Estimated by a model fitted to DFT

Compound  Case  Method  Complex binding energy for (Cl_O–Cu_i)[3+] formed from Cl_O[+] + Cu_i[2+] (energy cost of separating the pair) [eV]
θ-alumina  Cl_O-Cu_i pair  ML-predicted HSE06 hybrid DFT  -0.79